Task: estimate the ML-HSE06+SOC result for the In0.3125Ga0.6875P/Al0.1875Ga0.8125As heterojunction, coherently strained to (001)-oriented InP (remark: this method failed a lab check).
Answer: ΔE_c (second layer relative to the first layer) -0.15 eV

Q: What does an ML model of a learned potential give for amorphous TiO2-Y2O3-SiO2 (28.2 mol% Y2O3 and 15.4 mol% SiO2, balance TiO2)?
A: The ρ_mass is 4.55 g/cm3.